These calculated values have been blurred a little, so none is exact

1. wurtzite AlN (P63mc), complex of a Si_Al substitution and a Ti_Al substitution: approximate HSE06 fixed-charge binding energy for Si_Al(+1) + Ti_Al(+1) → Si_Al–Ti_Al(+2) -0.06 eV
2. SiC (F-43m), ruthenium migration by the interstitial mechanism, 3C, charge +2: approximate r2SCAN energy barrier for diffusion (excluding formation) (in all three dimensions) 2.84 eV
3. monoclinic ZrO2, N at an O site paired with Si in place of one Zr atom: approximate HSE06 (remark: the host may rearrange around N_O(+3)) energy released by the reaction N_O(+3) + Si_Zr(0) → N_O–Si_Zr(+3) 2.57 eV
4. monoclinic HfO2, Si on Hf's site next to Ta on Hf's site: approximate HSE06 location of ε(+2/+1) above the valence band edge 0.69 eV